# A fitted model's guesses for real and hypothetical materials

We ran ML-r²SCAN on a dilute Mn solute in Ti [#194] and found that its ΔH_sol (elemental solute reference) is 0.1 eV.